Estimates, from a fitted model

Columns: ML-estimated band gap [eV]; ML-estimated formation enthalpy [eV/atom]; ML-estimated elastic modulus [GPa]
CoAgVO4 [P-1]: 1.9, -1.65, 90
CsSn0.11Ge0.89Br3: 2.4, -1.29, 20
AlH9C3: 6.4, -0.14, 15
O8TiW2: 3.4, -2.46, 90
S0.1O0.9: 4.1, -0.09, 12
Ta0.92Nb0.08Cu3Se4: 2.3, -0.57, 53
I4KNdO12: 4.1, -1.05, 46
Bi0.4B0.6VO4: 2.4, -2.24, 90
Na2.96Sr0.04Sb: 1.1, -0.53, 32
Se2.73BiS0.27Sb: 0.9, -0.27, 41
Tb0.4Ce1.6PO2: 1.1, -3.10, 130
TaCu3SeTe3: 1.6, -0.39, 56
Al0.12Ga0.38In0.5Sb: 0.55, -0.18, 65
Cs2Cd0.09Hg5.91S7: 1.6, -0.53, 35
YCu0.2Ca0.8O2: 3.1, -3.26, 160
CdP2H6S0.1O6.9 [P-1, no. 2]: 5.9, -1.46, 36
Ba2Eu2O2S3: 1.9, -2.72, 78
SiBi: 0.74, 0.04, 47
Cr2Ir2O9: 0.70, -1.28, 120
ZnBi2Se0.1Te3.9: 0.38, -0.29, 44
Ti2Mn0.1Zn0.9V2O10 [P21/c, no. 14]: 2.1, -2.68, 130
SrW2Te2O11: 3.6, -2.02, 80
Ge0.05Pb0.95S: 0.55, -0.49, 69
Ca2InCoAgS5: 1.6, -1.24, 67
O16Se4Sr3V2: 2.7, -2.04, 66
Ca3F4O5Ti2 [I4/mmm, no. 139]: 3.6, -3.65, 140
IrLiO8Te2: 1.8, -1.21, 130
Cu8S6Sn: 1.2, -0.31, 67
Br2O6Se: 3.4, -0.23, 27
Ba2Ga4H2O9: 4.3, -2.31, 110
Ca2H8HfO8: 5.9, -2.00, 71
EuMo0.92Nb0.08O3: 0.54, -2.71, 190